Surrogate-model predictions

crystal & method & remark & work of separation [J/m²] \\
\hline
Ba(110) bonded to CaMoO₄(112) & estimated r2SCAN+rVV10 & this method failed a lab check: a work of adhesion's change between two substrates & 1.29 \\
Fm-3m HfB12(111) on Cmcm HfGe2(010) & estimated r2SCAN+rVV10 & - & 4.15 \\